At the ML-r²SCAN with HSE06's shift level, amorphous Al57La20Mg16Nb7 oxide (remark: a learned potential made the glass; this method failed a lab check) shows an estimated Tauc gap of 4.9 eV.

At the ML-r²SCAN with HSE06's shift level, amorphous Si75Y25 oxynitride with 42% N (remark: a learned potential made the glass; this method failed a lab check) shows an estimated Tauc gap of 4.8 eV.

At the ML-r²SCAN with HSE06's shift level, amorphous Si$_{16}$Ag$_{13}$Te$_{71}$ (remark: a learned potential made the glass; this method failed a lab check) shows an estimated Tauc gap of 0.5 eV.

At the ML-r²SCAN with HSE06's shift level, amorphous 62ZnO–21WO$_{3}$–17TiO$_{2}$ (mol%) (remark: a learned potential made the glass; this method failed a lab check) shows an estimated Tauc gap of 3.9 eV.

At the ML-r²SCAN with HSE06's shift level, amorphous 28.2La$_{2}$O$_{3}$–43.6HfO$_{2}$–28.2SrO (mol%) (remark: a learned potential made the glass; this method failed a lab check) shows an estimated Tauc gap of 5.2 eV.

At the ML-r²SCAN with HSE06's shift level, amorphous Zn41Sc34Ni21Sn4 oxide (remark: a learned potential made the glass; this method failed a lab check) shows an estimated Tauc gap of 3.7 eV.

According to ML-r²SCAN with HSE06's shift, amorphous In$_{20}$Ge$_{80}$ (remark: a learned potential made the glass; this method failed a lab check) has an estimated Tauc gap of 0.3 eV.

At the ML-r²SCAN with HSE06's shift level, amorphous Ge56Ga25Te17S2 (remark: a learned potential made the glass; this method failed a lab check) shows an estimated Tauc gap of 0.6 eV.

At the ML-r²SCAN with HSE06's shift level, glassy aluminum lanthanum oxynitride (La/(Al+La) = 0.34, N/(N+O) = 0.41) (remark: a learned potential made the glass; this method failed a lab check) shows an estimated Tauc gap of 3.9 eV.

According to ML-r²SCAN with HSE06's shift, amorphous Fe63Ta37 oxide (remark: a learned potential made the glass; this method failed a lab check) has an estimated Tauc gap of 4.2 eV.

According to ML-r²SCAN with HSE06's shift, amorphous Ba64Zn36 oxide (remark: a learned potential made the glass; this method failed a lab check) has an estimated Tauc gap of 3.4 eV.

According to ML-r²SCAN with HSE06's shift, amorphous Ge65Hf23In12 oxide (remark: a learned potential made the glass; this method failed a lab check) has an estimated Tauc gap of 4.4 eV.

According to ML-r²SCAN with HSE06's shift, amorphous Si$_{34}$As$_{47}$Te$_{19}$ (remark: a learned potential made the glass; this method failed a lab check) has an estimated Tauc gap of 1.0 eV.

At the ML-r²SCAN with HSE06's shift level, amorphous Ge$_{51}$Si$_{8}$As$_{41}$ (remark: a learned potential made the glass; this method failed a lab check) shows an estimated Tauc gap of 0.7 eV.

According to ML-r²SCAN with HSE06's shift, amorphous 47.5SiO$_{2}$–17.5Al$_{2}$O$_{3}$–27.5ZrO$_{2}$–7.5La$_{2}$O$_{3}$ (mol%) (remark: a learned potential made the glass; this method failed a lab check) has an estimated Tauc gap of 5.8 eV.

According to ML-r²SCAN with HSE06's shift, amorphous Ge78Ca15Co7 oxide (remark: a learned potential made the glass; this method failed a lab check) has an estimated Tauc gap of 4.4 eV.

According to ML-r²SCAN with HSE06's shift, amorphous Mo50Al36Si14 oxynitride with 50% N (remark: a learned potential made the glass; this method failed a lab check) has an estimated Tauc gap of 3.1 eV.

According to ML-r²SCAN with HSE06's shift, amorphous Al45Mg23B22Ti10 oxide (remark: a learned potential made the glass; this method failed a lab check) has an estimated Tauc gap of 4.5 eV.

According to ML-r²SCAN with HSE06's shift, amorphous Ge$_{20}$Ta$_{56}$Se$_{24}$ (remark: a learned potential made the glass; this method failed a lab check) has an estimated Tauc gap of 2.5 eV.

At the ML-r²SCAN with HSE06's shift level, amorphous Si$_{22}$Ag$_{9}$Se$_{31}$S$_{38}$ (remark: a learned potential made the glass; this method failed a lab check) shows an estimated Tauc gap of 2.0 eV.

According to ML-r²SCAN with HSE06's shift, amorphous As$_{71}$Sb$_{9}$Ge$_{20}$ (remark: a learned potential made the glass; this method failed a lab check) has an estimated Tauc gap of 0.6 eV.

At the ML-r²SCAN with HSE06's shift level, amorphous 58Al$_{2}$O$_{3}$–29Li$_{2}$O–13B$_{2}$O$_{3}$ (mol%) (remark: a learned potential made the glass; this method failed a lab check) shows an estimated Tauc gap of 5.8 eV.

At the ML-r²SCAN with HSE06's shift level, amorphous Al$_{0.6}$Ca$_{0.4}$O$_{0.691}$N$_{0.406}$ (remark: a learned potential made the glass; this method failed a lab check) shows an estimated Tauc gap of 3.9 eV.

At the ML-r²SCAN with HSE06's shift level, amorphous 52GeO$_{2}$–33SiO$_{2}$–15WO$_{3}$ (mol%) (remark: a learned potential made the glass; this method failed a lab check) shows an estimated Tauc gap of 4.9 eV.

According to ML-r²SCAN with HSE06's shift, amorphous 54CaO–40.2SiO$_{2}$–5.8Al$_{2}$O$_{3}$ (mol%) (remark: a learned potential made the glass; this method failed a lab check) has an estimated Tauc gap of 6.1 eV.

At the ML-r²SCAN with HSE06's shift level, amorphous 19Ta$_{2}$O$_{5}$–38.1ZrO$_{2}$–27.4HfO$_{2}$–15.5SiO$_{2}$ (mol%) (remark: a learned potential made the glass; this method failed a lab check) shows an estimated Tauc gap of 5.0 eV.

At the ML-r²SCAN with HSE06's shift level, amorphous 74.5WO$_{3}$–19.1HfO$_{2}$–6.4La$_{2}$O$_{3}$ (mol%) (remark: a learned potential made the glass; this method failed a lab check) shows an estimated Tauc gap of 4.2 eV.

At the ML-r²SCAN with HSE06's shift level, amorphous Al47Ti44Nb9 oxide (remark: a learned potential made the glass; this method failed a lab check) shows an estimated Tauc gap of 4.2 eV.

According to ML-r²SCAN with HSE06's shift, amorphous 73La$_{2}$O$_{3}$–19.8WO$_{3}$–7.2Ta$_{2}$O$_{5}$ (mol%) (remark: a learned potential made the glass; this method failed a lab check) has an estimated Tauc gap of 4.5 eV.

At the ML-r²SCAN with HSE06's shift level, amorphous Ga53Hf47 oxynitride with 50% N (remark: a learned potential made the glass; this method failed a lab check) shows an estimated Tauc gap of 3.2 eV.

At the ML-r²SCAN with HSE06's shift level, amorphous Ga73W23Ni4 oxynitride with 46% N (remark: a learned potential made the glass; this method failed a lab check) shows an estimated Tauc gap of 3.1 eV.

At the ML-r²SCAN with HSE06's shift level, amorphous Ta57Pt43 oxynitride with 65% N (remark: a learned potential made the glass; this method failed a lab check) shows an estimated Tauc gap of 2.8 eV.